Estimates, from a fitted model

Columns: ML-estimated lattice thermal conductivity [W/(m K)]; ML-estimated Debye temperature θ_D [K]; ML-estimated formation energy [eV/atom]; ML-estimated volume per atom [Å³]
barium silver telluride (BaAg₂Te₂) = 0.498 148 -0.9 29.7
Ba0.92Sr0.08S = 3.59 243 -2.4 32.1
Ge₀.₀₁Sn₀.₉₈₇Se = 0.82 190 -0.45 26.7
Eu₀.₉₅Fe₄Sb₁₁.₀₄P₀.₉₆ (Im-3, #204) = 1.70 291 -0.24 21.9
CdCuSbSe3 = 0.91 190 -0.38 24.6
Ca₃.₁La₀.₉Bi₃ intermetallic = 1.33 198 -1.1 32.3
samarium praseodymium nickel phosphide (Sm₀.₈₄Pr₀.₁₆Ni₁.₇P₂) = 4.98 421 -1.1 15.18
lithium nickel phosphide (LiNiP) = 4.75 412 -0.68 12.86
Gd3Cu4Al4 = 4.16 301 -0.44 18.39
Yb₀.₉₄Fe₄Te₁₁.₉₇Se₀.₁ = 1.35 227 -0.33 25.0
GeSbTe₃ = 0.75 174 -0.13 31.3
MgScBi = 4.66 247 -0.58 24.2
FeAs₄Se₇ = 1.67 195 -0.18 23.7
Nb0.162Ta0.648CoSb = 2.88 330 -0.32 17.74
PbTe0.55Se0.35S0.08Sb0.02 = 0.99 169 -0.40 30.9
calcium gallium antimonide (Ca₅Ga₂Sb₆) = 1.20 243 -0.9 28.9